A fitted model's guesses for materials that may not exist:

| compound | space group | theory | result |
|---|---|---|---|
| tetragonal Sr₄InCoAg₄ | P-42₁m, no. 113 | ML-DFT-r2SCAN | average linear thermal expansivity at T = 300 K 18.7 ×10⁻⁶ K⁻¹ |
| orthorhombic Sc₃Ti₁₆N₁₂ | Immm, no. 71 | ML-DFT-r2SCAN | average linear thermal expansivity at T = 300 K 6.5 ×10⁻⁶ K⁻¹ |
| cubic GaFe₉W₂C₂ | Pm-3m, no. 221 | ML-r2SCAN, quasi-harmonic to first order | direction-averaged linear expansion coefficient α_L(300 K) computed with the r2SCAN functional 9.1 ×10⁻⁶ K⁻¹ |
| triclinic Al₄Cr₂AgGeMo | P1, no. 1 | ML-r2SCAN, quasi-harmonic to first order | direction-averaged linear expansion coefficient α_L(300 K) computed with the r2SCAN functional 12.9 ×10⁻⁶ K⁻¹ |
| rhombohedral Zr₅S₃N₂ | R-3m, no. 166 | ML-r2SCAN, quasi-harmonic to first order | direction-averaged linear expansion coefficient α_L(300 K) computed with the r2SCAN functional 8.5 ×10⁻⁶ K⁻¹ |
| monoclinic AgP₂ | C2/c, no. 15 | ML-r2SCAN, quasi-harmonic to first order | direction-averaged linear expansion coefficient α_L(300 K) computed with the r2SCAN functional 11.0 ×10⁻⁶ K⁻¹ |
| orthorhombic La₁₁Mg₃Ni | Pnma, no. 62 | ML-DFT-r2SCAN | average linear thermal expansivity at T = 300 K 12.9 ×10⁻⁶ K⁻¹ |
| orthorhombic GaTaO₄ | Pnc2, no. 30 | ML-r2SCAN, quasi-harmonic to first order | direction-averaged linear expansion coefficient α_L(300 K) computed with the r2SCAN functional 5.7 ×10⁻⁶ K⁻¹ |
| Mg8Pd4Au | Fd-3m | ML-DFT-r2SCAN | average linear thermal expansivity at T = 300 K 14.2 ×10⁻⁶ K⁻¹ |
| YFe4Ga8 | I4/mmm | ML-r2SCAN, quasi-harmonic to first order | direction-averaged linear expansion coefficient α_L(300 K) computed with the r2SCAN functional 15.4 ×10⁻⁶ K⁻¹ |
| tetragonal Ga₈Cu₇AgTe₁₆ | I-42d, no. 122 | ML-r2SCAN+rVV10, quasi-harmonic to first order | direction-averaged linear expansion coefficient α_L(300 K) computed with the r2SCAN functional 9.1 ×10⁻⁶ K⁻¹ |
| Mg4Ti8Al6O29 | C2/c | ML-r2SCAN, quasi-harmonic to first order | direction-averaged linear expansion coefficient α_L(300 K) computed with the r2SCAN functional 6.1 ×10⁻⁶ K⁻¹ |